Estimates for ideal, clean interfaces

* Fm-3m Al(110) grown on P6_3/mmc Ru(0001): ML-predicted r²SCAN+rVV10 ideal work of separation 3.8 J/m2
* Cmcm FeAl6(100) grown on P-3m1 SrMg2As2(10-11): ML-predicted r²SCAN+rVV10 (remark: this method failed a lab check: work of separation) ideal work of separation 0.9 J/m2
* 4H SiC(11-20) grown on R-3c Cr2O3(01-12): ML-predicted r²SCAN+rVV10 ideal work of separation 3.7 J/m2
* Pm-3m CsCl(100) on I-42d AgGaS2(101): ML-predicted r²SCAN+rVV10 ideal work of separation 0.6 J/m2
* Cmcm ScGe2(010) on Fm-3m ErAs(100): ML-predicted r²SCAN+rVV10 ideal work of separation 1.5 J/m2
* Fd-3m TiW(110) [bcc (110)] grown on Im-3m Ir3Ge7(110): ML-predicted r²SCAN+rVV10 ideal work of separation 3.9 J/m2
* Pt(111) on a Na2O(111) (antifluorite type) substrate: ML-predicted r²SCAN+rVV10 (remark: this method failed a lab check: a work of adhesion's change between two substrates) ideal work of separation 0.8 J/m2
* Imm2 Cu2SnTe3(010) grown on P4/mbm Hf3Si2(100): ML-predicted r²SCAN+rVV10 ideal work of separation 2 J/m2
* I4/m Zr5Te4(110) grown on Cmcm ScSi(001): ML-predicted r²SCAN+rVV10 ideal work of separation 1.3 J/m2
* I4_1/amd Sn(101) grown on P2/c ScNbO4(110): ML-predicted r²SCAN+rVV10 (remark: this method failed a lab check: work of separation) ideal work of separation 0.4 J/m2
* P6/mmm HfB2(0001) grown on Fd-3m ZrMo2(111): ML-predicted r²SCAN+rVV10 ideal work of separation 7.5 J/m2
* P4/mmm TaRu(101) grown on Pm-3m ScRh3(110): ML-predicted r²SCAN+rVV10 ideal work of separation 5 J/m2
* P6_3/mcm Ti5Si3(10-10) grown on P4_2/mnm MoO2(101): ML-predicted r²SCAN+rVV10 ideal work of separation 3.9 J/m2
* R3m BaTiO3(11-20) on R-3m LaSb5O12(10-14): ML-predicted r²SCAN+rVV10 ideal work of separation 1.3 J/m2
* P6_3/mmc Ti2GaC(0001) grown on Pnma YAlO3(100): ML-predicted r²SCAN+rVV10 (remark: this method failed a lab check: work of separation) ideal work of separation 2.7 J/m2
* Fdd2 Au2O3(110) grown on Cmc2_1 BaZnF4(010): ML-predicted r²SCAN+rVV10 ideal work of separation 1.1 J/m2
* P4/mmm NbIr(110) grown on Pnma CuSbS2(001): ML-predicted r²SCAN+rVV10 (remark: this method failed a lab check: work of separation) ideal work of separation 2.8 J/m2
* Pmmn Cu3Ge(001) on R-3m RbHoS2(10-11): ML-predicted r²SCAN+rVV10 (remark: this method failed a lab check: work of separation) ideal work of separation 0.7 J/m2
* R-3m TlBiS2(10-14) on F-43m CdS(110): ML-predicted r²SCAN+rVV10 ideal work of separation 0.7 J/m2
* Pnma ZrGe(010) on Cm B4C(010): ML-predicted r²SCAN+rVV10 (remark: this method failed a lab check: work of separation) ideal work of separation 3.3 J/m2
* P6/mmm LaCu2(0001) on Cmcm HfSi2(010): ML-predicted r²SCAN+rVV10 ideal work of separation 3.3 J/m2
* P4_2/ncm AuBr(001) grown on R-3c LaAlO3(10-14): ML-predicted r²SCAN+rVV10 ideal work of separation 0.3 J/m2
* I4/m Ta4N5(001) on I-4 BAsO4(100): ML-predicted r²SCAN+rVV10 (remark: this method failed a lab check: work of separation) ideal work of separation 1.1 J/m2
* P-4m2 Si3Ge(110) [diamond structure (100)] grown on P6_3/mmc MoS2(0001): ML-predicted r²SCAN+rVV10 ideal work of separation 0.2 J/m2
* Fm-3m SrS(100) on Pnnm OsP2(101): ML-predicted r²SCAN+rVV10 ideal work of separation 0.8 J/m2
* Pm-3m LaPb3(111) grown on P-3m1 Sc2C(0001): ML-predicted r²SCAN+rVV10 ideal work of separation 2.4 J/m2
* Pmmn Cu3Al(001) grown on C2/c LaNbO4(110): ML-predicted r²SCAN+rVV10 (remark: this method failed a lab check: work of separation) ideal work of separation 1 J/m2
* P4/mmm FePt(001) grown on P4_12_12 MgAs4(100): ML-predicted r²SCAN+rVV10 (remark: this method failed a lab check: work of separation) ideal work of separation 3.3 J/m2
* P42/mnm RuO2(100) on P63/mmc Ti2GaN(10-10): ML-predicted r²SCAN+rVV10 ideal work of separation 2.9 J/m2
* P-6m2 TaN(10-10) on Fm-3m NdSe(100): ML-predicted r²SCAN+rVV10 ideal work of separation 2 J/m2
* I4/mmm Rb2CaH4(001) on Pm-3m SrTiO3(100): ML-predicted r²SCAN+rVV10 ideal work of separation 0.5 J/m2
* P-3m1 CaI2(0001) grown on Pnna BiNbO4(010): ML-predicted r²SCAN+rVV10 ideal work of separation 0.2 J/m2